Estimates for ideal, clean interfaces

R-3m As(0001) on Pnma GeS(100)
functional: surrogate r2SCAN+rVV10
remark: this method failed a lab check: work of separation
work per unit area to separate the interface into two free surfaces: 0.35 J/m2

ScPt(111) [Pm-3m] covered by FePt(101) [P4/mmm]
functional: surrogate r2SCAN+rVV10
work per unit area to separate the interface into two free surfaces: 3.16 J/m2

P4/mmm CoPt(101) on Ia-3 Dy2O3(110)
functional: surrogate r2SCAN+rVV10
remark: this method failed a lab check: work of separation
work per unit area to separate the interface into two free surfaces: 1.41 J/m2

GaO2H(100) [Pnma] covered by GaSb(110) [F-43m]
functional: surrogate r2SCAN+rVV10
work per unit area to separate the interface into two free surfaces: 0.49 J/m2

P6/mmm YCo5(10-10) on C2/m Hf2Te(001)
functional: surrogate r2SCAN+rVV10
work per unit area to separate the interface into two free surfaces: 2.63 J/m2

YbHg(100) [Pm-3m] covered by Bi3Se4(0001) [R-3m]
functional: surrogate r2SCAN+rVV10
work per unit area to separate the interface into two free surfaces: 2.79 J/m2

LaSeF(0001) [P63/mmc] covered by TmAu(111) [Pm-3m]
functional: surrogate r2SCAN+rVV10
remark: this method failed a lab check: work of separation
work per unit area to separate the interface into two free surfaces: 1.73 J/m2

Cmcm ZrSi2(001) on Fm-3m NdSe(100)
functional: surrogate r2SCAN+rVV10
work per unit area to separate the interface into two free surfaces: 1.52 J/m2

CaWO4(001) [I41/a] covered by Li(100) [Im-3m]
functional: surrogate r2SCAN+rVV10
remark: this method failed a lab check: work of separation
work per unit area to separate the interface into two free surfaces: 0.95 J/m2

LiPb(11-20) [R-3m] covered by Pt2Si(101) [I4/mmm]
functional: surrogate r2SCAN+rVV10
work per unit area to separate the interface into two free surfaces: 1.97 J/m2

Tm2O2S(0001) [P-3m1] covered by YZn(100) [Pm-3m]
functional: surrogate r2SCAN+rVV10
remark: this method failed a lab check: work of separation
work per unit area to separate the interface into two free surfaces: 2.36 J/m2

TeO3(01-12) [R-3c] covered by Ta(110) [Im-3m]
functional: surrogate r2SCAN+rVV10
remark: this method failed a lab check: work of separation
work per unit area to separate the interface into two free surfaces: 8.51 J/m2

CoSn2(100) [I4/mcm] covered by FeCo(110) [Pm-3m]
functional: surrogate r2SCAN+rVV10
work per unit area to separate the interface into two free surfaces: 2.37 J/m2

Nb2O5(001) [C2/c] covered by AlN(11-20) [P63mc]
functional: surrogate r2SCAN+rVV10
work per unit area to separate the interface into two free surfaces: 1.28 J/m2

PdGe(101) [Pnma] covered by CrB(010) [Cmcm]
functional: surrogate r2SCAN+rVV10
work per unit area to separate the interface into two free surfaces: 3.52 J/m2

RbDyO2(10-14) [R-3m] covered by WN(0001) [P-6m2]
functional: surrogate r2SCAN+rVV10
remark: this method failed a lab check: work of separation
work per unit area to separate the interface into two free surfaces: 1.72 J/m2